According to ML-r2SCAN+rVV10, Mg35SiSe7S30 (R3m) (at 300 K) has an upper cut-off frequency enclosing 90% of the integrated spectral thermal conductivity κ(ω) of 140 cm⁻¹.